A fitted model's guesses for possibly hypothetical materials (not simulated directly).

formula, symmetry, system, theory, remark, result
C₁₄H₂₄F₁₂MgN₈Nb₆, Fm3̄m, -, ML-r2SCAN+rVV10, -, single-crystal elastic constant C12 25 GPa
CsPd₂Te₃, R3̄m, interstitial fluorine (Fᵢ), "ML-r2SCAN, against HSE06's band edges", -, "min(ET − EV, EC − ET) for the deepest defect level 0.251 eV"
Ti3HfO, Cmcm, -, ML-DFT-r2SCAN, -, speed of sound (longitudinal) 5.90 km s⁻¹
Mg3CoV16O36, I4, -, ML-DFT-r2SCAN, -, separation between the lowest conduction band and the next one of the same spin 0.01 eV
YSc₂, I4/mmm, -, ML-r2SCAN+rVV10, -, 450 nm reflectance 46.3 %
α-Cu₂V₂O₇, -, -, ML-r2SCAN+U, -, estimated Eg^dir 2.02 eV
Hf2ZrRh4Sb4, I-42m, at 300 K, ML-DFT-r2SCAN, -, percent 4-phonon contribution to τ⁻¹ of heat-carrying phonons 2.55
RbCrUO₆(NO₃), P2₁/c, -, ML-DFT-r2SCAN, -, m*_DOS (electrons) 14.5 m_e
AlSb/Al0.3125Ga0.6875Sb on In0.75Ga0.25As(110), -, -, ML-HSE06 with spin–orbit coupling, -, estimated band gap Eg of Al₀.₃₁₂₅Ga₀.₆₈₇₅Sb 0.86 eV
LiNb7P4N4, P63/mmc, -, ML-DFT-r2SCAN, -, TD 581 K
Y₈P₃OAs₄, Pmm2, -, ML-DFT-r2SCAN, -, ε2^inter(0.5 eV) 3.91
Al9Sn2Bi, P4/mmm, -, ML-DFT-r2SCAN, -, single-crystal elastic constant C66 19.0 GPa
Zn₂TiO₄, Imma, -, ML-r2SCAN+U, -, B/G ratio 2.64
Mn₂Tl₃As₂, I4/mmm, -, ML-DFT-r2SCAN, -, energy of the lowest non-ferromagnetic order relative to the ferromagnetic state -227 meV per magnetic atom
Rb₃Gd(BO₃)₂, P2₁/c, at 300 K, ML-DFT-r2SCAN, -, Λ_median of heat-carrying phonons 4.8 nm
K₃SbSe₄, I4̄3m, -, ML-r2SCAN+rVV10 and r2SCAN, -, binding energy of the hole polaron 63 meV
K5CuO2Se, P4mm, -, ML-r2SCAN+rVV10 shifted to the HSE06 gap, -, photon energy at which the direct absorption coefficient reaches 1 μm⁻¹ 3.17 eV
Mn₂Pd₃, Cmmm, -, ML-DFT-r2SCAN, -, ε2^inter(5 eV) 5.80
"amorphous aluminum barium boron oxynitride (Ba/(Al+Ba+B) = 0.24, B/(Al+Ba+B) = 0.1, N/(N+O) = 0.47)", -, -, ML-r2SCAN+rVV10, a learned potential made the glass, mean cationic coordination number ⟨CN⟩ 4.65
PrMg₂As₂, I4/mmm, (101)-oriented surface, ML-DFT-r2SCAN, -, average surface stress (fxx + fyy)/2 (positive in tension) 0.80 N/m
LiMnCrO4, Cmcm, at 300 K, ML-r2SCAN+U, -, lattice contribution to the thermal conductivity with 100 nm grains 10.3 W/m·K
MgInGaO₄, C2/c, -, ML-DFT-r2SCAN, -, single-crystal elastic constant C66 60.8 GPa
CaGeSe₂, Pm, -, ML-r2SCAN+rVV10 shifted to the HSE06 gap, -, coefficient of direct absorption for 589 nm light 19.1 per μm
YPt₂Zn₅, R3̄, -, ML-DFT-r2SCAN, -, absorption cross section per unit volume of a small sphere in water from 400 to 700 nm 19.6 μm²/μm³